| Formula | Space group | Method | Interband contribution to ε_2 at 2 eV |
|---|---|---|---|
| PtNiVTa | Pmmm | ML-r2SCAN | 26.3 |
| Zn3NaH2 | Cmmm | ML-r2SCAN | 7.7 |
| Y8TeOs3O2 | P2_1/m | ML-r2SCAN+rVV10 | 14.9 |
| CuNb2Y3 | P4/mmm | ML-r2SCAN | 18.5 |
| Zn5Pt2Ca | Immm | ML-r2SCAN | 15.0 |
| MnCaSrBaO6 | F-43m | ML-r2SCAN+U | 0.580 |
| Ti5Sr | P6/mmm | ML-r2SCAN | 22.5 |
| Co5Ga10Mn9 | P4/mbm | ML-r2SCAN | 19.3 |